Surrogate-model predictions for possibly hypothetical materials (not first-principles results):

With ML-r²SCAN with HSE06 band edges, we obtain for GaAs (110) covered by Zr3Cu4Si2 (remark: this method failed a lab check) a Schottky barrier Φn of 0.46 eV. Calculations on RbLiSiF6 (Cm, No. 8) with ML-r²SCAN yield a bulk modulus B of 28.4 GPa.